{"compound": "CaS(100) (Fm-3m)/HfO2(10-1) (P21/c)", "method": "ML-r2SCAN+rVV10", "remark": "this method failed a lab check", "interfacial work of separation [J/m²]": 1.0}
{"compound": "Fd-3m Gd2Sn2O7(110) on P21/c As2Se3(010)", "method": "ML-r2SCAN+rVV10", "remark": "this method failed a lab check", "interfacial work of separation [J/m²]": 0.4}